ML estimates for real and hypothetical materials (not simulated directly):

[ML-r2SCAN+rVV10] P63/mmc Ho(10-10) on R-3m Bi2Te3(0001) (remark: this method failed a lab check): work of separation = 2.2 J/m²
[ML-r2SCAN] Zr4SiC3 (P6_3/mmc, hexagonal): intraband plasma energy at the r2SCAN level = 4.0 eV
[an ML model of the study of a defect (r2SCAN+rVV10, against HSE06's band edges)] In7GaP8 (F-43m, cubic), point defect H_{i} (remark: further charges may be stable): ΔEf of the defect at midgap under optimal growth conditions for its formation = 1.5 eV
[ML-r2SCAN] CaNi2SiP (P4/nmm, tetragonal): elastic shear modulus = 68 GPa
[ML-r2SCAN+rVV10] Sr2CdO3 (C2/m, monoclinic), (131) surface: valence band maximum below the vacuum level = 4.1 eV
[ML-HSE06] NiCdTa2O7 (Imma, orthorhombic), point defect Va_{O}⁰, O-rich chemical potentials: ΔEf = 4.6 eV
[ML-r2SCAN] RbHg(OSY)3 (P-1, triclinic): mh = 1.5 mₑ
[ML-r2SCAN+rVV10 with HSE06 band edges] Cu3Au (111) bonded to yttrium phosphate (100): n-type barrier height = 3.8 eV